1. tetragonal Cr3Mn5SiO13 (space group P-42m), (101) facet: an ML model of the study of adsorption in HSE06+D4 (starting from r2SCAN's structures) ΔE_ads(CO) at the HSE06-D4 level -1.01 eV
2. cubic GaOs (space group Pm-3m): ML-r2SCAN+rVV10 K_0 266 GPa
3. tetragonal ZnCd3Te4 (space group I-42m): ML-HSEsol electronic dielectric constant 7.20
4. trigonal Re2Ni4O11 (space group P321): ML-r2SCAN+U elastic shear modulus 28.7 GPa
5. monoclinic ZnSiO3 (space group C2/c), Al(Zn): ML-hybrid DFT (HSE06) (remark: further charges may be stable) (0/+1) thermodynamic transition level above the valence band edge 5.21 eV
6. amorphous Si0.71Al0.23La0.06O1.855: ML-DFT (r2SCAN) (remark: a learned potential made the glass) predicted electronic gap counting tail states 4.44 eV
7. LaS contact on 3C-SiC(110): ML-r2SCAN with HSE06 band edges (remark: this method failed a lab check) n-type barrier height 0.77 eV
8. orthorhombic In2Tl4Ca3Sr3Br18 (space group Fdd2): ML-r2SCAN+rVV10 CBM effective mass 1.28 m_e
9. monoclinic MgCuTiP3O12 (space group Cc): ML-r2SCAN+U CBM effective mass 9.6 m_e
10. In0.5625Al0.4375As0.5625Sb0.4375–AlSb0.875As0.125 heterointerface, strained to Al0.5Ga0.5Sb (001): ML-HSE06 with spin–orbit coupling (remark: this method failed a lab check) valence band offset (first layer relative to the second layer) 0.00 eV
11. In0.25Ga0.75As0.3125Sb0.6875–AlSb heterointerface, strained to InAs0.6875Sb0.3125 (001): ML-HSE06 with spin–orbit coupling (remark: this method failed a lab check) conduction band offset (second layer relative to the first layer) 0.97 eV
12. rhombohedral TiTh2O6 (space group R3m): ML-hybrid DFT (HSE06) predicted energy band gap 5.01 eV
13. orthorhombic SnZnK2Se4 (space group Fddd), at 300 kelvin: ML-r2SCAN+rVV10 κ_L (isotopically pure) 0.63 W/(m·K)
14. triclinic CrSr3O6 (space group P-1): ML-hybrid DFT (HSE06) predicted energy band gap 2.07 eV
15. amorphous As16Ga7Se69S8: ML-r2SCAN+D3 (remark: a learned potential made the glass) ΔE_f -0.06 eV atom⁻¹
16. rhombohedral Ga4Pd2RhTl (space group R-3m): ML-DFT (r2SCAN) plasma energy 5.53 eV
17. orthorhombic InTh (space group Pbcm): ML-DFT (r2SCAN) predicted energy band gap 0.00 eV
18. Cu3Au(111) on top of ZrMo2(111): ML-r2SCAN+rVV10 (remark: this method failed a lab check) work of separation 3.93 J/m2
19. monoclinic SnNpRb4F13 (space group Cm): ML-DFT (r2SCAN) enthalpy of formation -3.20 eV atom⁻¹
20. Fm-3m Pd(111) on C2/m HgCdO2(11-1): ML-r2SCAN+rVV10 with HSE06 band edges (remark: this method failed a lab check) n-type barrier height 0.28 eV
21. YRu5Ga7 (space group Imm2), (010) surface: ML-BEEF-vdW, on RPBE's structures ΔE_ads of H* (DFT, BEEF-vdW) -0.47 eV
22. Ba3Ni2PdO9 (space group P63/mmc), (30-31) surface, from the bulk band edges: ML-r2SCAN+U ionisation energy 5.66 eV
23. P213 CoSi(100) on I-42d MgGeAs2(100): ML-r2SCAN+rVV10 (remark: this method failed a lab check) work of separation 1.78 J/m2
24. trigonal Gd2O2S (space group P-3m1), O–S antisite pair, charge: 0: ML-DFT (r2SCAN) formation energy of a close antisite pair 3.67 eV
25. MnFeP4O12 (space group C2/c): ML-hybrid DFT (HSE06) electronic dielectric constant 2.59
26. amorphous Hf54Ta26Si20 oxynitride with 41% N: ML-DFT (r2SCAN) (remark: a learned potential made the glass) ε(0) 19.8
27. β-Al1.5In0.25Ga0.25O3–β-AlGaO3 heterointerface, strained to β-Al0.5In0.5GaO3 (010): an ML model of a dielectric-dependent hybrid with spin–orbit coupling (remark: this method failed a lab check) conduction band offset (second layer relative to the first layer) 0.06 eV
28. Ta2O5 (space group C2/c): ML-DFT (r2SCAN) low-frequency dielectric constant 32.2
29. InScTe3 (space group P2/m), (001) surface, from the bulk band edges: ML-hybrid DFT (HSE06) ionisation energy 5.54 eV
30. Ag3BO3 (space group R-3c), Si on B's site: ML-r2SCAN with HSE06 band edges (remark: further charges may be stable) acceptor ionization energy (-1/0) 1.77 eV
31. tetragonal Ge3Ni2B2N3 (space group I4/mmm), (101) facet: ML-DFT (r2SCAN) surface energy per unit area 1.02 J/m2
32. K3Y3NpS8 (space group P4), (102) surface: ML-DFT (r2SCAN) ionisation energy 4.33 eV